ML-r2SCAN predicts that a (3-2-12) slab of Al21B4Co6Mn (R3, no. 146) has an adsorption energy of O by r2SCAN of -2.02 eV.
ML-r2SCAN gives VSn3H4O3F5 (P2) (at 300 K) an isotopically pure lattice thermal conductivity of 1.51 W/(m K).
ML-r2SCAN+rVV10 gives BiCsP2S6 (P21, no. 4) an electron effective mass of 2.30 electron masses.
an ML model of a dielectric-dependent hybrid+SOC predicts that the interface of PbZrO3 with Ba0.5Pb0.5SnO3 (substrate: SrZr0.75Sn0.25O3(001)) (remark: this method failed a lab check) has a hole barrier from the first layer into the second of 0.88 eV.
ML-r2SCAN+rVV10 with HSE06 band edges predicts that P21/m HfTe3(001) on P6222 CrSi2(10-10) (remark: this method failed a lab check) has an electron barrier of 1.14 eV.
ML-r2SCAN+rVV10 predicts that C9H6N2O5 (P-1, no. 2) has a hole mass of 7.7 m_e.
ML-r2SCAN gives CoGeZr (Pnma, no. 62) a bulk modulus of 150 GPa.
ML-r2SCAN gives CaBe13 (P-6) a bulk modulus of 98 GPa.